crystal; functional; remark; result
Al0.4375Ga0.5625As/In0.5Al0.5As on In0.41Al0.59As(110); ML-HSE06+SOC; this method failed a lab check; valence band lineup (Al0.4375Ga0.5625As measured from In0.5Al0.5As) 0.1 eV
Al0.3125Ga0.6875N/In0.125Al0.5Ga0.375N on GaN(0001); ML-HSE06+SOC; this method failed a lab check; valence band lineup (Al0.3125Ga0.6875N measured from In0.125Al0.5Ga0.375N) 0.0 eV
GaAsP (12.5% P)/MgSSe (6.25% Se), coherently strained to (001)-oriented GaAs; ML-HSE06+SOC; this method failed a lab check; valence band lineup (GaAs0.875P0.125 measured from MgS0.9375Se0.0625) 2.4 eV
AlP/AlGaAs (81.25% Al), coherently strained to (110)-oriented GaAs; ML-HSE06+SOC; this method failed a lab check; valence band lineup (AlP measured from Al0.8125Ga0.1875As) -0.5 eV
InAlP (37.5% In)/MgSSe (6.25% Se), coherently strained to (110)-oriented Ge; ML-HSE06+SOC; this method failed a lab check; valence band lineup (In0.375Al0.625P measured from MgS0.9375Se0.0625) 1.9 eV
Al0.1875Ga0.8125As0.125Sb0.875/In0.0625Ga0.9375Sb on InP(001); ML-HSE06+SOC; this method failed a lab check; valence band lineup (Al0.1875Ga0.8125As0.125Sb0.875 measured from In0.0625Ga0.9375Sb) -0.2 eV
GaAs0.875P0.125/Al0.25Ga0.75As0.375P0.625 on AlAs0.75P0.25(001); ML-HSE06+SOC; this method failed a lab check; valence band lineup (GaAs0.875P0.125 measured from Al0.25Ga0.75As0.375P0.625) 0.3 eV
GaAsSb (56.25% Sb)/AlGaSb (75% Al), coherently strained to (001)-oriented GaAs0.9375P0.0625; ML-HSE06+SOC; this method failed a lab check; valence band lineup (GaAs0.4375Sb0.5625 measured from Al0.75Ga0.25Sb) -0.1 eV